Ba<sub>5</sub>Fe<sub>4</sub>Se<sub>11</sub> (No. 31) was studied in ML-r2SCAN+rVV10 and HSE06, where its highest infrared intensity among the vibrational modes equals 464 km/mol. Eu<sub>2</sub>(GeN<sub>2</sub>)Cl<sub>2</sub> (No. 12) was studied in ML-r2SCAN and HSE06, where its highest infrared intensity among the vibrational modes equals 1236 km/mol. Ca2AlVO6 (C2/m) was studied in ML-r2SCAN, where its highest infrared intensity among the vibrational modes equals 2675 km/mol. LaTmTeO<sub>6</sub> (No. 163) was studied in ML-r2SCAN+U and HSE06, where its highest infrared intensity among the vibrational modes equals 1968 km/mol.